Crystal  Space group  System  Theory  Remark  Result
(111) TiCu4Ag surface  F-43m  -  ML-r2SCAN  -  meta-GGA (r2SCAN) adsorption energy for *F -1.85 eV
Sc6SnTe5  C2/m  -  ML-r²SCAN+rVV10  -  bulk modulus K 67 GPa
Y4AlTeSe2  P2/m  -  ML-r²SCAN+rVV10  -  shear modulus G 40.1 GPa
Be3(AsO4)2  C2/c  -  ML-HSE06  -  predicted bandgap energy 6.25 eV
Ca3In2Si3O12  Ia-3d  F on O's site, in the growth that favours it most  ML-r²SCAN with HSE06 band edges  further charges may be stable  formation energy for EF in the middle of the band gap 0.36 eV
Ti4NiP  P4/mcc  Ni and Ti on each other's sites, charge: 0  ML-r2SCAN  -  formation energy of a close antisite pair 1.62 eV
(111) La4PdO8 surface  C2/m  -  ML-r²SCAN+U+rVV10  -  ionization energy 5.01 eV
Na2CeI6  R-3  -  ML-r²SCAN+rVV10  -  enthalpy of formation -1.36 eV/atom
LuAlGeO5  Pbam  neutral Lu vacancy, Lu-rich  ML-r2SCAN  -  ΔEf 15.01 eV
YSbThTe2  R3m  neutral Te vacancy, Te-rich  ML-r²SCAN+D4  -  ΔEf 3.68 eV
PuCr2Ge2RuO12  P4_2nm  -  ML-r²SCAN+U  -  shear modulus G 109 GPa
SnS2 monolayer in contact with AuIn2(111)  -  -  ML-r²SCAN+rVV10 with HSE06 band edges  this method failed a lab check  n-type Schottky barrier 0.18 eV
(310) TiNb3GeS4 surface  I4/mcm  -  ML-r2SCAN  -  work function φ 5.38 eV
F-43m ZnTe(100) on Cmc21 Bi2SiO5(100)  -  -  ML-r²SCAN+rVV10  this method failed a lab check  ideal work of separation 0.94 J/m²
(10-10) Ti5Pb4 surface  P6_3/mcm  -  ML-r2SCAN  -  meta-GGA (r2SCAN) adsorption energy for *H -1.20 eV
metallic silver  Fm-3m  Se in dilute solid solution  ML-r2SCAN  -  heat of solution with respect to the pure elemental solute 0.14 eV
K3Cd2ZnF9  P-3m1  -  ML-r2SCAN  -  me* 0.49 mₑ
amorphous TaSiHfOx (Ta:Si:Hf = 61:35:4)  -  -  ML-r²SCAN+rVV10  a learned potential made the glass  material density 5.72 g cm⁻³
Rb2RuF6  P2_1/c  -  ML-r2SCAN  -  predicted bandgap energy 0.69 eV
ordered Ba1.5Sr0.5ZnWO6  R3m  Au on the W site, in the growth that favours it most  ML-r²SCAN with HSE06 band edges  further charges may be stable  formation energy for EF in the middle of the band gap 2.85 eV
Au(111) on ThO2(111) (fluorite structure)  -  -  ML-r²SCAN+rVV10  this method failed a lab check  ideal work of separation 0.76 J/m²
PuSc2TaSe4S2  Ima2  -  ML-HSE06  -  predicted bandgap energy 0.24 eV
amorphous Al41Y33Hf26 oxide  -  -  ML-r²SCAN+rVV10  a learned potential made the glass  formation energy relative to the pure elements -3.60 eV/atom
phosphorus(V) oxide  C2/c  interstitial O  ML-DD-RSH-CAM  further charges may be stable  transition level ε(+/0) measured from the VBM 3.10 eV